MgO4Se (210) (Pnma) by ML-DFT (r2SCAN) -> surface energy 0.56 J/m²
ScGa2CON (R3m) by ML-DFT (r2SCAN) -> compression modulus 185 GPa
Gd4O4Se3V (001) (P2/m), from the bulk band edges by ML-hybrid DFT (HSE06) -> ionization energy 5.16 eV
amorphous Ca0.42Si0.37B0.21O1.475 by ML-DFT (r2SCAN) (remark: a learned potential made the glass) -> static dielectric constant 7.9
amorphous Al0.7Sc0.3O1.29N0.14/single-layer WSe2 by ML-r2SCAN with hybrid band edges (remark: a learned potential made the glass; this method failed a lab check) -> CBO (insulator minus the semiconductor) 1.66 eV
AlCsGeSn4 (I-4m2) by ML-DFT (r2SCAN) -> compression modulus 37.9 GPa
Mn3Ni2P3Rh (010) (Amm2) by ML-DFT (r2SCAN) -> surface energy 1.47 J/m²
Cu2InPa (Fm-3m) by ML-r2SCAN+rVV10 -> compression modulus 124 GPa
CaTe (Fm-3m), Te migration by the vacancy mechanism, charge: -2, path: the easiest by ML-HSE06 on a learned potential's paths -> activation energy for migration 2.01 eV
GeP2Zn (110) (I-42d) by ML-DFT (r2SCAN) -> DFT-r2SCAN adsorption energy of atomic sulfur -0.20 eV
S2AgZn9 (P4/mmm) by ML-DFT (r2SCAN) -> plasma frequency 5.40 eV
NaRb2Re4Te10Tl (R3), temperature: 300 by ML-r2SCAN+rVV10 -> directionally averaged lattice thermal conductivity κl at 300 K for a monoisotopic composition (Peierls–Boltzmann equation, r2SCAN) 0.246 W/(m K)
monolayer ZrNCl on Ag(110) by ML-r2SCAN+rVV10 -> Wad (unrelaxed) 0.47 J/m²
Li2O8Se2Zn (P21/c) by ML-DFT (r2SCAN) -> hole effective mass 5.8 m₀
Mo4Nb2O17 (P-1) by ML-DFT (r2SCAN) (remark: without LO-TO splitting) -> ω_max(Γ) 1040 cm^-1
Pt(110)–single-layer WSe2 interface by ML-r2SCAN+rVV10 -> Wad (unrelaxed) 1.38 J/m²
TiTe2–single-layer WSi2N4 interface by ML-r2SCAN+rVV10 with HSE06 band edges (remark: this method failed a lab check) -> n-type Schottky barrier height 2.00 eV
amorphous Mg49Ti46La5 oxide by ML-r2SCAN+rVV10 (remark: a learned potential made the glass) -> formation energy -3.21 eV/atom
B4Ba3Be4Ge4O21 (P21) by ML-DFT (r2SCAN) (remark: without LO-TO splitting) -> ω_max(Γ) 1202 cm^-1
GaHf3Ti2 (P-62m) by ML-DFT (r2SCAN) -> E_form -0.16 eV/atom
CaPt6Zr (P4/mmm) by ML-DFT (r2SCAN) -> plasma frequency 4.39 eV
Al4BaS7 (Pc) by ML-r2SCAN and r2SCAN+rVV10 -> static εr 12.1
TiPd2Pt (P4/mmm) by ML-DFT (r2SCAN) -> compression modulus 219 GPa
YSb(100)/As2Se3(010) stack by ML-r2SCAN+rVV10 with HSE06 band edges (remark: this method failed a lab check) -> n-type Schottky barrier height 0.67 eV
B2BaTe6 (Cmce), Te-site Rh, in the growth limit that most favours this defect by ML-r2SCAN with HSE06 band edges (remark: further charges may be stable) -> E_form (EF at midgap) 2.44 eV
Fm-3m Ag(100) on I-42d ZnSnP2(110), fit 2 by ML-r2SCAN+rVV10 with HSE06 band edges (remark: this method failed a lab check) -> n-type Schottky barrier height 0.98 eV
ScB2/ZnO(000-1) by ML-r2SCAN with HSE06 band edges (remark: this method failed a lab check) -> n-type Schottky barrier height -0.11 eV
NbB2(10-11)/InP(110) by ML-r2SCAN+rVV10 (remark: this method failed a lab check) -> work of separation per unit area 1.37 J/m²
Ba12Au6Sn (Im-3) by ML-DFT (r2SCAN) -> shear modulus G 8.5 GPa
Mg8PbBi6 (R-3), (10-11) surface by ML-r2SCAN+rVV10 -> surface energy 0.46 J/m²
MgBa2Te3 (Cc) by ML-r2SCAN+rVV10, quasi-harmonic to first order -> r²SCAN orientation-averaged coefficient of linear thermal expansion at 300 K 13.5 ppm/°C